Surrogate-model predictions

crystal & space group & case & method & remark & result \\
\hline
quartz (silicon dioxide) & P3$_{2}$21, no. 154 & substitutional C on the O site adjacent to an interstitial vanadium atom & estimated DFT-HSE06 & shallow levels aren't counted & transition level above valence band (+4/+3) 0.34 eV \\
4H-SiC & - & Au on Si's site next to interstitial Cr & ML-predicted HSE06 & shallow levels aren't counted & energy of the -1/-2 transition above the valence band top 2.81 eV \\